Output of a DFT surrogate for known or invented materials (not first-principles results)

Compound; Theory; Remark; Result
Si₀.₅₆Mg₀.₄₄O₁.₁₃₅N₀.₂₈₄ glass; ML-r2SCAN; a learned potential made the glass; predicted E_g (with band tails) 3.47 eV
amorphous Ga18Si7Se75; ML-HSE06; a learned potential made the glass; predicted bandgap without tail states 2.01 eV
Si₃₅Sb₁₃Se₅₂ glass; ML-HSE06; a learned potential made the glass; predicted bandgap without tail states 2.23 eV
amorphous Si69Al31 oxynitride with 33% N; ML-r2SCAN; a learned potential made the glass; predicted E_g (with band tails) 3.72 eV
Ge₃₂Si₆Te₆₂ glass; ML-HSE06; a learned potential made the glass; predicted bandgap without tail states 1.27 eV
amorphous Si84Sr16 oxynitride with 19% N; ML-HSE06; a learned potential made the glass; predicted E_g (with band tails) 4.56 eV
amorphous Sc74Sb26 oxide; ML-HSE06; a learned potential made the glass; predicted E_g (with band tails) 4.51 eV
Si₈As₄₀Sb₃₂Se₂₀ glass; ML-HSE06; a learned potential made the glass; predicted bandgap without tail states 1.49 eV
amorphous Se70Sr30 oxynitride with 17% N; ML-HSE06; a learned potential made the glass; predicted E_g (with band tails) 3.76 eV
amorphous Al87Sr13 oxide; ML-HSE06; a learned potential made the glass; predicted E_g (with band tails) 5.09 eV
50.4Y₂O₃·49.6SiO₂ glass; ML-r2SCAN; a learned potential made the glass; predicted E_g (with band tails) 4.45 eV
61.9Al₂O₃·30.5SiO₂·7.6Sc₂O₃ glass; ML-r2SCAN; a learned potential made the glass; predicted E_g (with band tails) 4.30 eV
83SiO₂·17Al₂O₃ glass; ML-HSE06; a learned potential made the glass; predicted E_g (with band tails) 5.96 eV
40.8Y₂O₃·59.2SiO₂ glass; ML-r2SCAN; a learned potential made the glass; predicted E_g (with band tails) 4.56 eV
amorphous Si53La37Al10 oxide; ML-r2SCAN; a learned potential made the glass; predicted E_g (with band tails) 4.53 eV
40.8Al₂O₃·50.7SiO₂·8.5TiO₂ glass; ML-r2SCAN; a learned potential made the glass; predicted E_g (with band tails) 3.25 eV
Ge₅₁As₁₁Te₁₂S₂₆ glass; ML-HSE06; a learned potential made the glass; predicted bandgap without tail states 1.56 eV
Sb₁₈Se₈₂ glass; ML-r2SCAN+D3; a learned potential made the glass; predicted bandgap without tail states 1.12 eV
Si₀.₅₂Al₀.₄₈O₀.₈₉₈N₀.₅₇₄ glass; ML-r2SCAN; a learned potential made the glass; predicted E_g (with band tails) 3.44 eV
Te₀.₉₃Al₀.₀₇O₀.₉₈₃N₀.₆₅₅ glass; ML-HSE06; a learned potential made the glass; predicted E_g (with band tails) 2.50 eV
Si₁₄Sb₁₀Se₇₆ glass; ML-HSE06; a learned potential made the glass; predicted bandgap without tail states 2.15 eV
89.5SiO₂·5.3La₂O₃·5.3SrO glass; ML-r2SCAN; a learned potential made the glass; predicted E_g (with band tails) 4.50 eV
amorphous Si83Ti11Sc6 oxynitride with 31% N; ML-r2SCAN; a learned potential made the glass; predicted E_g (with band tails) 2.11 eV
37.6Y₂O₃·33.3Ta₂O₅·29.1SiO₂ glass; ML-r2SCAN; a learned potential made the glass; predicted E_g (with band tails) 4.02 eV